compound	space group	system	method	remark	result
CrSr₂N₃	P1̄	Si(N)	ML-r²SCAN with HSE06 band edges	further charges may be stable	E(0/-) - E_VBM 1.20 eV
Bi₂FeS₄	I4̄2m	-	ML-r²SCAN and HSE06	-	clamped-ion dielectric permittivity ε(∞) 8.6